Estimated by a model fitted to DFT

{"compound": "α-Al2O3", "space_group": "R-3c", "system": "first-neighbour pair formed by the Sn-on-Al substitution and interstitial H", "method": "ML-predicted HSE06", "remark": "shallow levels aren't counted", "depth of the 0/-1 level below the CBM [eV]": 1.63}
{"compound": "2H-WSe2", "space_group": "P63/mmc", "system": "nearest-neighbour pair of substitutional Re on the W site and the Si_W substitutional defect", "method": "ML-predicted HSE06", "pair binding energy (Re_W(+1) + Si_W(-1) → Re_W–Si_W(0)) [eV]": 0.37}
{"compound": "3C-SiC", "system": "extra N atom between lattice sites as a nearest neighbour of substitutional H on the C site", "method": "ML-predicted HSE06", "remark": "shallow levels aren't counted", "transition level below conduction band (0/-1) [eV]": 0.05}
{"compound": "romarchite (SnO)", "system": "Cl on O's site next to Mg on Sn's site", "method": "ML-HSE06", "binding energy (positive if they attract) (Cl_O(+1) + Mg_Sn(0) → Cl_O–Mg_Sn(+1)) [eV]": 0.21}
{"compound": "bulk 2H-WS2", "system": "1NN complex of C substituting for S with the Li interstitial", "method": "ML-HSE06", "charge-conserving binding energy for C_S(-1) + Li_i(+1) → C_S–Li_i(0) [eV]": 0.89}
{"compound": "hafnon, HfSiO4", "system": "one P atom in place of a host O atom and Zn at a site normally held by Si on neighbouring sites", "method": "ML-predicted HSE06", "remark": "shallow levels aren't counted", "E(-2/-3) − E_VBM [eV]": 4.24}
{"compound": "ZrSiO4", "space_group": "I41/amd", "system": "interstitial S [-2], zircon-type", "method": "ML-estimated HSE06", "rate-limiting migration barrier [eV]": 0.45}
{"compound": "anatase TiO2", "space_group": "I41/amd", "system": "F substituting for O next to a Cl_i interstitial", "method": "ML-estimated HSE06", "fixed-charge binding energy (q = +2) [eV]": 0.02}
{"compound": "rock-salt TaC", "system": "Pt on the Ta site paired with a Ta vacancy", "method": "ML-estimated r2SCAN", "energy barrier for diffusion (excluding formation) [eV]": 4.41}
{"compound": "CuAu-I ordered InGaAs2", "space_group": "P-4m2", "system": "Cd on Ga's site next to Si on In's site, an ordered alloy", "method": "ML-HSE06", "binding energy (Fermi level at the conduction band's bottom) [eV]": 0.39}
{"compound": "α-GaN", "system": "As occupying one N site in the first coordination shell of the F-on-N substitution", "method": "ML-HSE06", "defect-pair binding energy for As_N(0) + F_N(+2) → As_N–F_N(+2) [eV]": 0.21}
{"compound": "C", "space_group": "Fd-3m", "system": "single C vacancy and a single Ti atom replacing C on neighbouring sites", "method": "estimated HSE06", "fixed-charge binding energy (q = 0) [eV]": 7.36}